{"compound": "Ca2Rh3Ir", "space_group": "R-3m", "method": "ML-r2SCAN", "Poisson ratio": 0.32}
{"compound": "orthorhombic Pt2PdIn", "space_group": "Fmmm", "method": "ML-r2SCAN", "Poisson ratio": 0.38}
{"compound": "Sr3Ni2SeS6O3", "space_group": "P2221", "method": "ML-r2SCAN+rVV10", "Poisson ratio": 0.30}
{"compound": "monoclinic CaFeNi7P6", "space_group": "C2/m", "method": "ML-r2SCAN", "Poisson ratio": 0.28}